Estimates, from a fitted model

Columns: ML-estimated Debye temperature [K]; ML-estimated total thermal conductivity [W/(m K)]; ML-estimated bulk modulus [GPa]
Ti0.19Zr0.81 = 270, 16.6, 90
CeNiSb = 247, 2.36, 77
Na₈Ga₁₆Ge₃₀ = 248, 10.3, 47.8
Hf₀.₉₅Zr₀.₀₅As₁.₅₈Se₀.₃₉ = 319, 4.42, 123
FeMn = 448, 28.2, 136
Al₂Pd = 356, 100, 123
BaMn₂Zn₂Ge₂As₆ = 255, 1.58, 49.8
Eu0.96Fe4Sb10.746Bi1.194 = 266, 1.47, 85